## KNbO3(010)/hexagonal YN(10-10) heterointerface
ML-r2SCAN+rVV10 with HSE06 band edges results
ΔEc (KNbO3 relative to YN): -2.27 eV

## YScRh intermetallic (space group #189)
ML-r2SCAN meta-GGA results
ε2 at 0.75 eV excluding the intraband (Drude) term: 38.1

## C12H10Cl4Hg2N4 (space group #2)
ML-r2SCAN+rVV10 shifted to the HSE06 gap results
E_onset (direct absorption, α = 10/μm): 3.85 eV

## magnesium beryllium nitride (MgBe4N4) (space group #166)
ML-r2SCAN meta-GGA results
atomisation energy per atom: 4.92 eV/atom

## BaAgGa3 intermetallic (space group #107)
ML-r2SCAN meta-GGA results
spectral position of the reflectivity minimum: 474 nm

## tin palladium fluoride (SnPdF6) (space group #15), temp. 300 K
ML-r2SCAN meta-GGA results
κ_lat: 3.32 W/m·K

## cobalt tin oxide (CoSn2O5) (space group #63)
ML-r2SCAN+U results
d ln M/d ln V: 0.03

## Ba2Ag4In3Ga intermetallic (space group #125)
ML-r2SCAN meta-GGA results
reflectance (λ = 550 nm): 69.4 %

## BiIn3Te6 (space group P-31c)
ML-r2SCAN meta-GGA results
volume: 35.9 A^3/atom

## scandium titanium oxide (ScTi2O6) (space group #12)
ML-r2SCAN meta-GGA results
reflectance (λ = 450 nm): 14.1 %

## SrNi2Ag9 intermetallic (space group #191)
ML-r2SCAN meta-GGA results
ε2 at 1 eV excluding the intraband (Drude) term: 31.6

## V2O(BO3) (space group #14)
ML-r2SCAN meta-GGA results
magnetic transition temperature (MFA): 369 K

## nickel rhodium germanide (NiRh5Ge4) (space group #123)
ML-r2SCAN meta-GGA results
product of resistivity and mean free path: 16.8 ×10⁻¹⁶ Ω m²

## Hf12GeAs3Pb2N6 (space group I212121)
ML-r2SCAN meta-GGA results
remark: probably metallic, and in good metals electrons carry most of the heat
κ_min: 0.84 W/m·K

## V6MoPt intermetallic (space group #38)
ML-r2SCAN meta-GGA results
density of states at the Fermi level with spin-orbit coupling: 0.646 per eV per atom

## Ca5Mg2Zn3Si2Sn3 (space group #217)
ML-r2SCAN meta-GGA results
ε2 at 2 eV excluding the intraband (Drude) term: 29.3